In place of calculations or measurements, all entries below give a machine-learned model's estimate of what the named method would yield. Some random noise has been added.

With exchange and correlation described by surrogate HSE06, the attachment energy (one extra neutral interstitial joining a neutral cluster, positive if bound) for interstitial Ru attached to the vacancy-centred N3V cluster in Si is 2.22 eV.
For the Si vacancy and the S_i defect in adjacent positions in the SiGe lattice, the surrogate HSE06 binding energy (drop in energy from two distant neutral defects to one neutral pair) is about 2.8 eV.
With exchange and correlation described by surrogate r2SCAN, the interfacial dopant segregation energy for interstitial Fe at the interface of Si(111) with an overlayer of Zr5Ge3 (remark: an idealized interface) is -2.37 eV.
Within the surrogate HSE06 approximation, the total complex binding energy (summed formation energies of the neutral constituents minus that of the neutral cluster) for the BAsV cluster in Si (Fd-3m) takes the value 2.5 eV.
Within the surrogate r2SCAN approximation, the interfacial segregation energy for interstitial Mn at the plane of contact between YSb and Si(111) (remark: an idealized interface) takes the value -1.45 eV.
The value we adopt for the surrogate HSE06 total binding energy (fully separated minus clustered, neutral charge states throughout) of a complex of one vacancy and three S and one N on adjoining lattice sites in germanium is 8.8 eV.
Applied to the interface between Sb(0001) and B-ended aluminium diboride-type ZrB2(0001) containing 1.9e14 N atoms per square centimetre (remark: not checked against measurements), surrogate r2SCAN gives the interfacial work of separation as about 0.34 J/m².
